# Output of a DFT surrogate for possibly hypothetical materials (not calculations)

ML-r²SCAN+rVV10 run on rubidium silver plutonium sulfide (RbAgPuS3) in Cmcm finished: energy offset ΔE to the next same-spin valence band = 0.070 eV
ML-r²SCAN+rVV10 run on Cl4I2K2Np in P-1 finished: energy offset ΔE to the next same-spin valence band = 0.027 eV
ML-r²SCAN+U run on SrMn3O(VO4)3 in P21/m finished: energy offset ΔE to the next same-spin valence band = 0.026 eV
ML-r²SCAN+U run on Ba6Mg2Nb3O22V5 in P21/c finished: energy offset ΔE to the next same-spin valence band = 0.007 eV
ML-r²SCAN+U run on Al2Cd2CoF14Mn in P-1 finished: energy offset ΔE to the next same-spin valence band = 0.073 eV
ML-r²SCAN+U run on gadolinium niobium oxide (Gd4Nb4O11) in Pbam finished: energy offset ΔE to the next same-spin valence band = 0.005 eV
ML-r²SCAN run on strontium lithium plutonium fluoride (SrLi3PuF9) in I-4m2 finished: energy offset ΔE to the next same-spin valence band = 0.017 eV
ML-r²SCAN+U run on NiCoTeO6 in P42nm finished: energy offset ΔE to the next same-spin valence band = 0.006 eV
ML-r²SCAN+U+rVV10 run on cesium potassium plutonium bromide (CsK2PuBr6) in P21/c finished: energy offset ΔE to the next same-spin valence band = 0.000 eV
ML-r²SCAN+U run on CoMn2Ta3(PO4)6 in P1 finished: energy offset ΔE to the next same-spin valence band = 0.161 eV
ML-r²SCAN+U run on NpSb2O6 in C2/m finished: energy offset ΔE to the next same-spin valence band = 0.337 eV
ML-r²SCAN+rVV10 run on CeRbSe4Si in P212121 finished: energy offset ΔE to the next same-spin valence band = 0.000 eV
ML-r²SCAN run on FGdHf7O15 in I422 finished: energy offset ΔE to the next same-spin valence band = 0.018 eV
ML-r²SCAN run on MgPu2F8 in P-1 finished: energy offset ΔE to the next same-spin valence band = 0.011 eV
ML-r²SCAN+U run on barium niobium vanadium oxide (Ba3NbV2O9) in P2 finished: energy offset ΔE to the next same-spin valence band = 0.015 eV
ML-r²SCAN run on titanium plutonium oxide (TiPu2O6) in P-3m1 finished: energy offset ΔE to the next same-spin valence band = 0.032 eV
ML-r²SCAN run on rubidium molybdenum ruthenium nitride (Rb2MoRuN4) in P1 finished: energy offset ΔE to the next same-spin valence band = 0.106 eV
ML-r²SCAN run on LaO6PbRaRu in I-4 finished: energy offset ΔE to the next same-spin valence band = 0.156 eV
ML-r²SCAN run on Sm3Mg3Cr2RuO16 in P21/c finished: energy offset ΔE to the next same-spin valence band = 0.005 eV
ML-r²SCAN run on InK2LiMo3O12 in P21 finished: energy offset ΔE to the next same-spin valence band = 0.003 eV
ML-r²SCAN run on barium iridium oxide (Ba2Ir3O8) in C2/m finished: energy offset ΔE to the next same-spin valence band = 0.063 eV
ML-r²SCAN+U run on yttrium manganese iron oxide (YMnFe5O11) in P212121 finished: energy offset ΔE to the next same-spin valence band = 0.003 eV
ML-r²SCAN run on LaLi2O2PuSe2 in P4mm finished: energy offset ΔE to the next same-spin valence band = 0.027 eV
ML-r²SCAN+U run on BaLaMnNbO6 in P1 finished: energy offset ΔE to the next same-spin valence band = 0.023 eV